Estimates, from a fitted model

Columns: ML-estimated volume per atom [Å^3]; ML-estimated bulk modulus B [GPa]; ML-estimated formation enthalpy [eV/atom]; ML-estimated melting temperature [K]; ML-estimated Young modulus [GPa]
ReAgC3S3O is 21.0, 17, -0.10, 760, 22.3
Ag2VO2F is 12.86, 100, -1.60, 1200, 73
Eu2SiSb2O8 is 14.34, 100, -2.68, 1500, 118
Ag9BaP4 is 19.22, 70, -0.19, 1200, 70
Li2CrFeF7 is 11.02, 68, -2.92, 1100, 77
PtYb2 is 26.1, 62, -0.89, 1500, 58
Cu3Cs2GeF12 is 16.02, 29, -2.42, 930, 44.6
KH2SNO3 is 12.55, 22, -1.24, 630, 27.3